Rough figures, taken from calculations and perturbed at random

Task: estimate the approximate HSE06 result for Ca replacing Zr neighboring Si replacing Zr in m-zirconium(IV) oxide (remark: the host may rearrange around Ca_Zr–Si_Zr(0); the host may rearrange around Ca_Zr(0)).
Answer: E_b (positive means attraction) for (Ca_{Zr}–Si_{Zr})^{0} from Ca_{Zr}^{0} + Si_{Zr}^{0} 1.33 eV

Q: What does approximate HSE06 give for Al replacing Si neighboring a F interstitial in low quartz (silicon(IV) oxide) (remark: Al_Si–F_i(0) can rearrange into a lower defect; Al_Si–F_i can rearrange into a lower defect; F_i can rearrange into a lower defect)?
A: The E_b (positive means attraction) for neutral pair from neutral constituents is 1.45 eV.

Q: What does approximate HSE06 give for Al replacing Si neighboring F replacing O in hafnium(IV) silicate (HfSiO4) [I41/amd, no. 141]?
A: The E_b (positive means attraction) for (Al_{Si}–F_{O})^{+} from Al_{Si}^{0} + F_{O}^{+} is 0.62 eV.

Task: estimate the approximate HSE06 result for Si on In's site next to a vacancy of In in zinc-blende InP [F-43m] (remark: Si_In–v_In(+1) can rearrange into a lower defect; the host may rearrange around Si_In–v_In(+1); Si_In–v_In can rearrange into a lower defect; v_In(0) can rearrange into a lower defect; the host may rearrange around v_In(0); v_In can rearrange into a lower defect).
Answer: E_b (positive means attraction) for E_F at the VBM 0.05 eV

Q: What does approximate HSE06 give for N replacing S neighboring Nb replacing W in tungstenite (tungsten(IV) sulfide) [P63/mmc, no. 194]?
A: The E_b (positive means attraction) for (N_{S}–Nb_{W})^{-} from N_{S}^{0} + Nb_{W}^{-} is 0.2 eV.

Q: What does approximate HSE06 give for Al replacing Si neighboring Al replacing Si in 4H-carborundum [P63mc, no. 186]?
A: The E_b (positive means attraction) for (Al_{Si}–Al_{Si})^{0} from Al_{Si}^{0} + Al_{Si}^{0} is 0.67 eV.

Q: What does approximate HSE06 give for C on N's site next to Ge on Ga's site in wurtzite GaN [P63mc]?
A: The E_b (positive means attraction) for (C_{N}–Ge_{Ga})^{0} from C_{N}^{-} + Ge_{Ga}^{+} is 0.97 eV.

Task: estimate the approximate HSE06 result for a substitutional Si impurity neighboring an O interstitial in germanium (Ge).
Answer: E_b (positive means attraction) for E_F at the VBM 0.71 eV

Task: estimate the approximate HSE06 result for F replacing O neighboring F replacing O in zircon-type ZrSiO4.
Answer: E_b (positive means attraction) for (F_{O}–F_{O})^{2+} from F_{O}^{+} + F_{O}^{+} -0.23 eV

Q: What does approximate HSE06 give for Ga on As's site next to Si on As's site in zinc-blende GaAs [F-43m]?
A: The E_b (positive means attraction) for (Ga_{As}–Si_{As})^{0} from Ga_{As}^{+} + Si_{As}^{-} is 0.38 eV.

Q: What does approximate HSE06 give for Ti replacing Hf neighboring an O vacancy in hafnium(IV) oxide (HfO2) [Pca21, no. 29] (remark: the host may rearrange around Ti_Hf(+2))?
A: The E_b (positive means attraction) for Fermi level at the host's own trapped hole's level is 0.32 eV.

Task: estimate the approximate HSE06 result for C replacing N neighboring O replacing N in aluminium nitride (AlN).
Answer: E_b (positive means attraction) for neutral pair from neutral constituents 3.88 eV

Q: What does approximate HSE06 give for F on O's site next to Ti on Hf's site in HfZrO4 [Pc] (an ordered alloy)?
A: The E_b (positive means attraction) for (F_{O}–Ti_{Hf})^{-} from F_{O}^{+} + Ti_{Hf}^{2-} is 0.88 eV.

Task: estimate the approximate HSE06 result for a Ga-on-Zn antisite defect neighboring Mg replacing Zn in indium gallium zinc oxide (InGaZnO4) [P2/m, no. 10] (alloy with ordered site occupancy).
Answer: E_b (positive means attraction) for E_F at the CBM -0.03 eV

Q: What does approximate HSE06 give for C replacing As neighboring C replacing As in CuAu-type As2GaIn (alloy with ordered site occupancy)?
A: The E_b (positive means attraction) for E_F at midgap is 0.24 eV.

Task: estimate the approximate HSE06 result for Mg replacing Al neighboring a H interstitial in theta-aluminum(III) oxide.
Answer: E_b (positive means attraction) for (Mg_{Al}–H_{i})^{2-} from Mg_{Al}^{-} + H_{i}^{-} -0.21 eV

Task: estimate the approximate HSE06 result for In on Sn's site next to In on Sn's site in rutile SnO2 [P42/mnm].
Answer: E_b (positive means attraction) for (In_{Sn}–In_{Sn})^{0} from In_{Sn}^{0} + In_{Sn}^{0} 0.16 eV

Task: estimate the approximate HSE06 result for Li replacing Ga neighboring a Li interstitial in beta-gallium sesquioxide [C2/m, no. 12].
Answer: E_b (positive means attraction) for neutral pair from neutral constituents 4.18 eV

Q: What does approximate HSE06 give for N on O's site next to interstitial H in bixbyite In2O3 [Ia-3]?
A: The E_b (positive means attraction) for E_F at midgap is 0.29 eV.

Q: What does approximate HSE06 give for Ga replacing Si neighboring Ga replacing Si in zinc-blende GeSi (alloy with ordered site occupancy)?
A: The E_b (positive means attraction) for (Ga_{Si}–Ga_{Si})^{-} from Ga_{Si}^{-} + Ga_{Si}^{-} + h⁺ is -0.15 eV.

Q: What does approximate HSE06 give for S on Si's site next to interstitial O in diamond cubic Si [Fd-3m]?
A: The E_b (positive means attraction) for (S_{Si}–O_{i})^{2+} from S_{Si}^{2+} + O_{i}^{0} is 0.55 eV.

Q: What does approximate HSE06 give for a substitutional Al impurity neighboring a substitutional B impurity in cubic diamond (carbon)?
A: The E_b (positive means attraction) for (Al_{C}–B_{C})^{+} from Al_{C}^{+} + B_{C}^{-} + h⁺ is 2.64 eV.

Q: What does approximate HSE06 give for a Mg vacancy neighboring a H interstitial in magnesium monoxide (MgO)?
A: The E_b (positive means attraction) for (V_{Mg}–H_{i})^{+} from V_{Mg}^{0} + H_{i}^{+} is 2.65 eV.

Q: What does approximate HSE06 give for Cl replacing O neighboring Cl replacing O in zinc monoxide (ZnO)?
A: The E_b (positive means attraction) for E_F at the CBM is -0.62 eV.